Estimates for ideal, clean interfaces

Crystal & Functional & Work of separation [J/m²] \\
\hline
Sr2NI(0001) grown on Bi4O7(010) & surrogate r2SCAN+rVV10 & 0.2 \\